Machine-learning estimates, not calculations

With ML-predicted r2SCAN+rVV10, we obtain for SrTiO3(110) (Pm-3m) on top of YCrO3(001) (Pnma) a work of separation of 3.13 J/m².
Calculations on Pd2B(010) (Pnnm) on top of Cu(110) (Fm-3m) with ML-predicted r2SCAN+rVV10 yield a work of separation of 2.71 J/m².
Calculations on C2/m CoGe(110) on I4/mmm TiAl3(112) with ML-predicted r2SCAN+rVV10 yield a work of separation of 3.27 J/m².
Calculations on Ir3Ge7(110) (Im-3m) on top of GeO2(110) (P4_2/mnm) with ML-predicted r2SCAN+rVV10 (remark: this method failed a lab check: work of separation) yield a work of separation of 1.05 J/m².
Calculations on V2GaC(0001) (P6_3/mmc) on top of NbO(100) (Pm-3m) with ML-predicted r2SCAN+rVV10 yield a work of separation of 4.33 J/m².
Calculations on the scheelite-structured CaWO4(001)–Pd(001) interface with ML-predicted r2SCAN+rVV10 (remark: this method failed a lab check: a work of adhesion's change between two substrates) yield a work of separation of 0.75 J/m².
With ML-predicted r2SCAN+rVV10, we obtain for Pd7Se2(001) (P2_1/c) on top of WS2(0001) (P6_3/mmc) (remark: this method failed a lab check: work of separation) a work of separation of 0.63 J/m².
With ML-predicted r2SCAN+rVV10, we obtain for the Si3N4(10−10) (α-silicon nitride type)–Ba(110) interface (remark: this method failed its lab check) a work of separation of 2.5 J/m².
Calculations on PtO2(010) (Pnnm) on top of CaI2(0001) (P-3m1) with ML-predicted r2SCAN+rVV10 yield a work of separation of 0.25 J/m².
Calculations on IrO2(110) (P4_2/mnm) on top of Ru5Si3(010) (Pbam) with ML-predicted r2SCAN+rVV10 yield a work of separation of 3.2 J/m².
With ML-predicted r2SCAN+rVV10, we obtain for YNi2(111) (Fd-3m) on top of CuAl2(110) (I4/mcm) a work of separation of 3.53 J/m².
Calculations on Im-3m Ta(110) on Cmc21 HfGeTe4(010) with ML-predicted r2SCAN+rVV10 (remark: this method failed a lab check: work of separation) yield a work of separation of 1.99 J/m².